Estimates, from a fitted model

Each compound, then its ML-estimated band gap [electronvolts]
Ba2GaNbO6 (space group I4/m, tetragonal): 3.7
KNbMoO6: 3.3
Cd0.54Mg0.46O: 3.5
Ge0.95Ga0.05CuSe2: 1.3
Cs6Co2Sn3Br15I7: 1.8
CaZn5Sb4: 0.14
Cu0.05Hg2.95Te2Cl2: 2.5
Al6SbAs5: 1.8
Hg3.94Cd0.06ZnAlInTe8: 0.9
CuAlSnS4: 1.5
Gd11Nb3O24: 4.0
Ag2SrGeTe4: 0.8
Na2Zn6Se7: 2.6
Lu0.4Nd0.6VO4: 3.6
Hg3S4PCl (space group P6_3mc, hexagonal): 2.7
V3P2O9: 1.1
Ca(GdSe2)2: 2.2
CsHo(SeO4)2: 4.9
RhBr2.85F0.15: 1.4
Rb2Hg3I8: 2.5
Ba2YIn0.8Ga0.2S5: 3.0
MnV4Ge2Se11: 0.64
Rh0.469I0.201S2: 1.5
BeSe0.8S0.2: 3.9
CaPdO3: 1.4
Na2In2SiSe6: 2.6
AgSb(PS3)2: 2.0
MgIn8Ge2TeS8: 1.8
KAg2.25Na0.75Se2 (space group C2/m, monoclinic): 1.3
EuS0.15Te0.85: 1.9
Cs1.9K0.1ZnSn3Se8: 2.1
Ag2CdBr4: 3.1